Within ML-DFT (r2SCAN), the (001) facet of monoclinic Mg3GeBr2 (C2/m) is found to have an ionization potential of 4.4 eV.
The (001) facet of monoclinic SrZn15S16 (P2_1) was studied in ML-r²SCAN+D4, where its ionization potential equals 5.9 eV.
The (010) surface of TlLaH4 (Pnma) was studied in ML-DFT (r2SCAN), where its ionization potential equals 4.9 eV.
The (110) facet of orthorhombic SrRhH5 (Pbcm) was studied in ML-DFT (r2SCAN), where its ionization potential equals 4.9 eV.
Within ML-r²SCAN+rVV10, the (001) surface of BaLaAgSeS2 (Cmcm) is found to have an ionization potential of 4.8 eV.
Within ML-r²SCAN+rVV10, the (110) facet of monoclinic Ba6Te3Se2S (C2/m) is found to have an ionization potential of 4.5 eV.
Within ML-DFT (r2SCAN), the (001) facet of orthorhombic RbRhBr4 (Pnma) is found to have an ionization potential of 6.1 eV.
Within ML-DFT (r2SCAN), the (011) surface of Mg4Zr3O10 (Pbca) is found to have an ionization potential of 6.0 eV.
The (010) facet of orthorhombic Ba3P4 (Fdd2) was studied in ML-DFT (r2SCAN), where its ionization potential equals 2.9 eV.
The (10-1) facet of monoclinic BiAl(PO4)2 (C2/m) was studied in ML-DFT (r2SCAN), where its ionization potential equals 7.6 eV.
The (100) facet of tetragonal SnGeSe4 (I-4) was studied in ML-r²SCAN+rVV10, where its ionization potential equals 5.9 eV.
The (010) facet of triclinic Al4GeO8 (P-1) was studied in ML-r²SCAN+rVV10, where its ionization potential equals 7.1 eV.
Within ML-r²SCAN+rVV10, the (010) facet of orthorhombic CuAlBr4 (Pna2_1) is found to have an ionization potential of 6.0 eV.
The (001) surface of La3NCl6 (P-1) was studied in ML-DFT (r2SCAN), where its ionization potential equals 6.9 eV.
The (100) surface of NaAl2TaO6 (P21/c) was studied in ML-DFT (r2SCAN), where its ionization potential equals 5.6 eV.
The (001) facet of monoclinic Pm6HfPbO13 (Pm) was studied in ML-DFT (r2SCAN) (remark: 4f levels left out), where its ionization potential equals 5.8 eV.
Within ML-DFT (r2SCAN), the (010) facet of monoclinic CaTiW(PO4)3 (Cc) is found to have an ionization potential of 4.9 eV.
Within ML-DFT (r2SCAN), the (11-1) facet of monoclinic Ba5Ti2N6 (C2/c) is found to have an ionization potential of 1.9 eV.
Within ML-DFT (r2SCAN), the (01-12) facet of rhombohedral YScGa2C2O2 (R-3m) is found to have an ionization potential of 3.7 eV.
Within ML-DFT (r2SCAN), the (010) facet of monoclinic InAlTe3 (Cm) is found to have an ionization potential of 5.3 eV.
Within ML-r²SCAN+rVV10, the (10-12) surface of InGeS3 (P-31m) is found to have an ionization potential of 6.2 eV.
Within ML-DFT (r2SCAN), the (40-1) surface of Pr2W3O12 (C2/c) (remark: 4f levels left out) is found to have an ionization potential of 7.7 eV.
The (21-31) facet of rhombohedral Fe2Se3 (R-3c) was studied in ML-r²SCAN+U+rVV10, where its ionization potential equals 5.6 eV.
Within ML-r²SCAN+rVV10, the (11-20) facet of rhombohedral AlGaAs2 (R3m) is found to have an ionization potential of 5.4 eV.
The (11-20) facet of rhombohedral BeGa4As4Se (R3m) was studied in ML-r²SCAN+rVV10, where its ionization potential equals 5.3 eV.
The (100) facet of orthorhombic EuAg2SnS4 (I222) was studied in ML-DFT (r2SCAN), where its ionization potential equals 4.9 eV.
The (001) facet of monoclinic CaBi(HPO4)(PO4)·2H2O (P2_1) was studied in ML-r²SCAN+rVV10, where its ionization potential equals 7.3 eV.
The (011) facet of orthorhombic PbCaO2 (Pnma) was studied in ML-DFT (r2SCAN), where its ionization potential equals 4.4 eV.
Within ML-DFT (r2SCAN), the (11-2) surface of Bi2TiRuO6 (P21/c) is found to have an ionization potential of 4.2 eV.
Within ML-r²SCAN+U, the (001) facet of triclinic V2InPdF10 (P-1) is found to have an ionization potential of 6.3 eV.
Within ML-DFT (r2SCAN), the (010) facet of monoclinic Mg3Ge5Re4O6N10 (Cm) is found to have an ionization potential of 4.9 eV.
The (102) facet of monoclinic AgZnPO4 (P2_1) was studied in ML-DFT (r2SCAN), where its ionization potential equals 6.3 eV.